ML-r²SCANh predicts that orthorhombic Rb3MnCdH7 in Fddd, No. 70 has a predicted least direct gap of 2.6 eV.
ML-DFT-r2SCAN gives Sr3Ge4 in Immm a lowest plasmon of 12 eV.